Machine-learning estimates, not calculations

surrogate r2SCAN+rVV10 gives P63/mmc CuScO2(10-10) on Pnma CaSc2O4(100) a work of separation of 1.87 J/m².
surrogate r2SCAN+rVV10 predicts that I4/mmm TaNi2(001) on Pm-3m LaCd(110) has a work of separation of 3.19 J/m².
surrogate r2SCAN+rVV10 gives a Pm-3m NiAl(110)/Fd-3m Ge(100) stack (remark: this method failed a lab check: work of separation) a work of separation of 2.34 J/m².
surrogate r2SCAN+rVV10 predicts that a P63/mmc Nb2GaC(0001)/Pnnm InS(101) stack (remark: this method failed a lab check: work of separation) has a work of separation of 3.33 J/m².
surrogate r2SCAN+rVV10 gives a Pnma SrIn2O4(001)/Pmc21 AlGaN2(010) [wurtzite (10-10)] stack a work of separation of 2.04 J/m².
surrogate r2SCAN+rVV10 gives the Al3Sc(111)/Si-terminated W5Si3(110) (W5Si3 type) interface (remark: this method has passed no lab check, and failed one on pairs that react) a work of separation of 2.39 J/m².
surrogate r2SCAN+rVV10 gives a P63/mmc Co(10-10)/Cmcm YGe3(001) stack a work of separation of 3.09 J/m².
surrogate r2SCAN+rVV10 predicts that an I4/mcm Hf2Ge(112)/I4/mcm Mo5Si3(101) stack has a work of separation of 4.26 J/m².
surrogate r2SCAN+rVV10 gives a P4/nmm SrTiN2(001)/Im-3 IrP3(100) stack a work of separation of 1.46 J/m².
surrogate r2SCAN+rVV10 predicts that a Fm-3m KCl(110)/P6/mmm Li3N(10-10) stack has a work of separation of 0.35 J/m².
surrogate r2SCAN+rVV10 predicts that Pm-3m ZrRh3(100) on P4/mbm Hf3Ge2(111) has a work of separation of 5.08 J/m².
surrogate r2SCAN+rVV10 gives a Fm-3m TiN(100)/Pmmn RuB2(001) stack a work of separation of 3.29 J/m².
surrogate r2SCAN+rVV10 predicts that Ccce AuSn4(010) on Pm-3m YZn(100) has a work of separation of 2.45 J/m².
surrogate r2SCAN+rVV10 predicts that a Fm-3m Ir(110)/Fm-3m LiBr(110) stack (remark: this method failed a lab check: work of separation) has a work of separation of 1.08 J/m².
surrogate r2SCAN+rVV10 predicts that a Fm-3m LiI(100)/I4/mmm Ca4As2O(101) stack has a work of separation of 0.7 J/m².
surrogate r2SCAN+rVV10 predicts that P-3m1 SrMg2N2(10-11) on P42/mnm TiO2(101) has a work of separation of 1.68 J/m².